Approximate values from a learned model for known or invented materials (not first-principles results).

[ML-r²SCAN+U shifted to the HSE06 gap] CdNiP2O7 (space group P2_1/c, #14): birefringence at long wavelengths = 0.0245